Estimates, from a fitted model

Columns: ML-estimated formation enthalpy [eV per atom]; ML-estimated bulk modulus B [GPa]; ML-estimated linear thermal expansivity [10⁻⁶/K]; ML-estimated highest zone-centre phonon frequency [cm-1]
Ga2CuO4 -1.9 181 7.9 720
Ag3I2 -0.22 30.1 25 150
Rb$_2$Nd$_6$Ta$_2$Re$_6$O$_{27}$ -2.7 130 9 820
EuLa -0.05 16.3 18 99
MoF$_4$ -2.5 29.3 18 700
Sn0.53Ge0.5Te -0.24 32.2 15 170
Ir$_2$Se$_3$ -0.37 133 8 260
NiH2 0.01 144 15 1200
BaY10Ga2N2O24 -3.2 135 10 990
TiIr$_2$Ge -0.68 238 10 240
Hg$_2$BrO -0.48 40.5 26 480
TlP 0.00 55 7.9 300
Be$_{13}$Ca -0.07 100 10 840
Y$_{0.6}$Ga$_{1.4}$O$_3$ -2.8 175 7.8 760
Na3MoN3 (space group Cc) -0.47 48.1 24 930
Ba2Ga6O11 -2.5 98 9 830
Cs3CeMnBr8 -2.0 16.6 28 200
Rb$_2$SnF$_6$ -3.0 23.5 29 560
GdCsRb2Cl6 (space group Fm-3m) -2.4 17.0 28 260
CuH$_6$SeO$_7$ -1.0 32.4 18 3200
AlRu$_3$ -0.22 247 9 300
In3O4 -1.9 176 9 620
Ba$_{13}$P$_{10}$ -1.2 35.7 15 280
PrSc13 -0.13 54 10 230